GaAl(BO3)2 (R-3), (01-12) surface by ML-r2SCAN => ionization potential 8.27 eV